ML-HSE06 predicts that the (110) surface plane of SrCa<sub>2</sub>TeSe<sub>2</sub> (Pm-3m) (from the bulk band edges) has an ionisation energy of 4.5 eV. ML-HSE06 predicts that the (51-2) surface plane of Rb<sub>2</sub>Ge<sub>2</sub>Se<sub>5</sub> (Cm) (from the bulk band edges) has an ionisation energy of 5.5 eV. ML-r2SCAN predicts that the (110) surface plane of copper cadmium germanium sulfide (Pmn2<sub>1</sub>) (from the bulk band edges) has an ionisation energy of 4.9 eV. ML-HSE06 predicts that the (100) surface plane of RbBiS<sub>2</sub> (rubidium bismuth sulfide) (Pna2<sub>1</sub>) (from the bulk band edges) has an ionisation energy of 5.2 eV. ML-HSE06 predicts that the (101) surface plane of Sr<sub>2</sub>CaP<sub>2</sub> (strontium calcium phosphide) (Pnma) (from the bulk band edges) has an ionisation energy of 3.0 eV. ML-r2SCAN gives the (001) surface plane of SrTi<sub>2</sub>O<sub>5</sub> (strontium titanium oxide) (C2) (from the bulk band edges) an ionisation energy of 4.8 eV. ML-r2SCAN gives the (210) surface plane of TiV<sub>2</sub>O<sub>4</sub> (titanium vanadium oxide) (Fd-3m) (from the bulk band edges) an ionisation energy of 3.6 eV. ML-HSE06 predicts that the (120) surface plane of Pr<sub>2</sub>NF<sub>3</sub> (Pbcn) (from the bulk band edges) (remark: 4f levels left out) has an ionisation energy of 5.0 eV. ML-r²SCAN+rVV10 gives the (0001) surface plane of Cs<sub>3</sub>Sc<sub>2</sub>Br<sub>9</sub> (cesium scandium bromide) (R-3c) (from the bulk band edges) an ionisation energy of 6.6 eV. ML-r²SCAN+U+rVV10 gives the (10-10) surface of RbNiCl3 (P63/mmc) (from the bulk band edges) an ionisation energy of 6.3 eV. ML-r2SCAN gives the (100) surface plane of Dy<sub>2</sub>Be<sub>2</sub>GeO<sub>7</sub> (P-42<sub>1</sub>m) (from the bulk band edges) (remark: 4f levels left out) an ionisation energy of 6.4 eV. ML-r²SCAN+rVV10 gives the (100) surface plane of HgZn<sub>2</sub>Br<sub>6</sub> (mercury zinc bromide) (C2/c) (from the bulk band edges) an ionisation energy of 7.0 eV.